Estimates from a network trained on simulations for possibly hypothetical materials (not simulated directly).

Calculations on intermetallic Y$_4$MgAl$_2$(01$\bar{1}$5) surface (R$\bar{3}$m) with ML-r²SCAN yield an E$_{vac}$ − E$_F$ of 3.36 eV.
Calculations on a-Se$_{0.56}$Sb$_{0.42}$Ge$_{0.02}$ with ML-r²SCAN (remark: a learned potential made the glass) yield a static dielectric constant of 27.5.